At the ML-r2SCAN with HSE06 band edges level, In on Cd's site in CdGa4As4Se in R3m (remark: further charges may be stable) shows a (0/-) defect level above the top of the valence band of 1.40 eV.